Machine-learning estimates, not calculations

We ran surrogate r²SCAN on Hf_i diffusion in 3C-SiC (F-43m) (doubly positive) and found that its migration barrier is 2.05 eV.
We ran ML-predicted HSE06 on Ag on Hf's site next to Ti on Hf's site in HfO2 (Pca21) (remark: shallow levels aren't counted) and found that its transition level above valence band (0/-1) is 0.89 eV.
We ran surrogate HSE06 on I on O's site next to Na on Al's site in alpha-Al2O3 (R-3c) (remark: shallow levels aren't counted) and found that its transition level above valence band (-1/-3) is 8.07 eV.